Surrogate-model predictions

We ran estimated r2SCAN+rVV10 on an InGaSb2(001) [zincblende (100)]/Na2PtO2(010) junction and found that its work of separation W_sep is 0.87 J/m2.
When a Ni3N(10-11)/W2B(101) junction is calculated with estimated r2SCAN+rVV10, the work of separation W_sep is 5.35 J/m2.
When a NbTe4(100)/LiPd(10-10) junction is calculated with estimated r2SCAN+rVV10, the work of separation W_sep is 1.57 J/m2.
When R-3 NaBiO3(0001) on P42/mnm ZnF2(101) is calculated with estimated r2SCAN+rVV10, the work of separation W_sep is 0.42 J/m2.
We ran estimated r2SCAN+rVV10 on R-3m RbHoSe2(10-14) on Cmm2 V2MoO8(010) and found that its work of separation W_sep is 0.97 J/m2.
We ran estimated r2SCAN+rVV10 on Fm-3m Co2FeAl(110) on I4/mmm Y2BiO2(103) and found that its work of separation W_sep is 1.84 J/m2.
We ran estimated r2SCAN+rVV10 on an Al(110)/ScRh3(110) junction and found that its work of separation W_sep is 6 J/m2.
When a Mo2GaC(0001)/FeRh(100) junction is calculated with estimated r2SCAN+rVV10, the work of separation W_sep is 4.85 J/m2.